# Values estimated by a neural network for known or invented materials (not calculations)

At the ML-r2SCAN level, monoclinic Er2Sc3S6 (space group C2/m) shows an average elastic wave velocity v_m of 3.76 km s⁻¹.

At the ML-r2SCAN level, hexagonal Pd3Al (space group P63/mmc) shows an average elastic wave velocity v_m of 2.50 km s⁻¹.

According to ML-r2SCAN, Ti6MoRu5 (space group Immm) has an average elastic wave velocity v_m of 3.90 km s⁻¹.

At the ML-r2SCAN+rVV10 level, Ba2HfSe2S2 (space group I4/mmm) shows an average elastic wave velocity v_m of 2.65 km s⁻¹.

According to ML-r2SCAN, tetragonal Ta12Zn3In (space group P4/mmm) has an average elastic wave velocity v_m of 2.32 km s⁻¹.

At the ML-r2SCAN+rVV10 level, triclinic Ca3Be6Te2Se4SO2 (space group P1) shows an average elastic wave velocity v_m of 3.41 km s⁻¹.

According to ML-r2SCAN, ZrBi3B5 (space group C2/c) has an average elastic wave velocity v_m of 2.16 km s⁻¹.

At the ML-r2SCAN level, PrTa2Si2 (space group I4/mmm) shows an average elastic wave velocity v_m of 3.05 km s⁻¹.

At the ML-r2SCAN level, monoclinic Y8Sc4Sb3P7S (space group C2/m) shows an average elastic wave velocity v_m of 3.83 km s⁻¹.

According to ML-r2SCAN, monoclinic TiCr5 (space group C2/m) has an average elastic wave velocity v_m of 4.09 km s⁻¹.

According to ML-r2SCAN, orthorhombic Sc2ZrIrCu2In3 (space group Amm2) has an average elastic wave velocity v_m of 2.62 km s⁻¹.

At the ML-r2SCAN level, tetragonal AlWMo6 (space group P4/mmm) shows an average elastic wave velocity v_m of 3.81 km s⁻¹.